Machine-learning estimates, not calculations

Crystal	Method	Remark	Ideal work of separation [J m-2]
Mg2NF(001) on top of NaBr(100)	ML-r2SCAN+rVV10	-	0.63
CoSi2(111) on top of Hf2Si(101)	ML-r2SCAN+rVV10	-	3.64
NbRh3(100) on top of LiCl(100)	ML-r2SCAN+rVV10	this method failed a lab check: work of separation	0.74
CaSb2O6(10-12) on top of MnS(100)	ML-r2SCAN+rVV10	-	1.04
Hf3Ge2(110) on top of Ti5Si3(10-10)	ML-r2SCAN+rVV10	-	3.97
Zr5Si3(10-10) on top of Nb3Si2(110)	ML-r2SCAN+rVV10	-	4.04
BaTe2(112) on top of ScAlN2(010) [wurtzite (10-10)]	ML-r2SCAN+rVV10	-	1.03
V3Si(100) on top of LaH2(111)	ML-r2SCAN+rVV10	-	2.26
Pm-3m AuZn(110) on P63/mmc Nb2AlC(10-10)	ML-r2SCAN+rVV10	-	2.32
ErAs(100) on top of TiSb2(110)	ML-r2SCAN+rVV10	-	1.07
V6C5(0001) on top of AlB2(0001)	ML-r2SCAN+rVV10	-	4.62
TiAl(101) on AlN(11−20) (wurtzite structure)	ML-r2SCAN+rVV10	this method failed its lab check	2.26
Fm-3m ScSb(100) on R-3m B13C2(0001)	ML-r2SCAN+rVV10	-	1.91
P6/mmm YbSi2(10-11) on R-3c Zr3O(10-11)	ML-r2SCAN+rVV10	-	2.62
WC(11-20) on top of TiAlN2(110) [rock salt (100)]	ML-r2SCAN+rVV10	-	2.53
K2PtS2(011) on top of ZnGeN2(010)	ML-r2SCAN+rVV10	-	0.56
Cmcm CaAg(010) on I41/amd GdVO4(110)	ML-r2SCAN+rVV10	this method failed a lab check: work of separation	1.4
Pbcn CaNb2O6(010) on F-43m BeSe(100)	ML-r2SCAN+rVV10	-	1.56
CaGe2O5(010) on top of K2Se(111)	ML-r2SCAN+rVV10	-	0.43
TaN(11-20) (P-6m2) on top of MgPdF6(01-12)	ML-r2SCAN+rVV10	this method failed a lab check: work of separation	4.94
KCl(110) on top of Th3P4(110)	ML-r2SCAN+rVV10	-	0.55
TmTl(100) on top of PbBrF(001)	ML-r2SCAN+rVV10	this method failed a lab check: work of separation	1.59
Im-3m Ir3Ge7(110) on Im-3m Cr(100)	ML-r2SCAN+rVV10	-	3.1
Li(100) on top of FeAl6(100)	ML-r2SCAN+rVV10	-	1.82
Co2MnGa(110) on top of LaRh2(110)	ML-r2SCAN+rVV10	-	3.62
Tm(0001) on top of Ba2TiO4(010)	ML-r2SCAN+rVV10	this method failed a lab check: work of separation	1.36
TaNi2(110) on top of ScN(100)	ML-r2SCAN+rVV10	this method failed a lab check: work of separation	2.32
P63/mmc BaAgSb(0001) on R-3c Ga2O3(0001)	ML-r2SCAN+rVV10	-	1.03
HfGe2(010) on top of Pd20Te7(01-12)	ML-r2SCAN+rVV10	-	2.92
Pm-3m NbIr3(111) on P4/nmm LaSF(001)	ML-r2SCAN+rVV10	this method failed a lab check: work of separation	1.99
A15 W(110) on top of AgCoO2(10-10)	ML-r2SCAN+rVV10	this method failed a lab check: work of separation	2.95
V(110)/SrMoO4(112) interface	ML-r2SCAN+rVV10	this method failed a lab check: a work of adhesion's change between two substrates	2.24